Output of a DFT surrogate for known or invented materials:

MgSbSe2I (R-3m) by ML-r2SCAN+rVV10 => E_form -0.8 eV per atom